Surrogate-model predictions

crystal	space group	system	theory	remark	result
monoclinic ZrO2	-	C on O's site next to S on O's site	ML-estimated HSE06	-	binding energy (Fermi level at mid-gap) 1.12 eV
cubic In2O3	-	nearest-neighbor pair of an extra, interstitial Mn atom and a Zr_In substitution	estimated HSE06	shallow levels aren't counted	+3/+2 level relative to the VBM 1.55 eV
4H-SiC	P63mc	vanadium (V, which isn't a vacancy) on C's site next to vanadium (V, which isn't a vacancy) on Si's site	ML-predicted hybrid DFT (HSE06)	shallow levels aren't counted	(+1/+2) charge transition level below the CBM 2.45 eV
monoclinic HfO2	-	0 state of the interstitial Pd atom	estimated r2SCAN	-	migration barrier 2.35 eV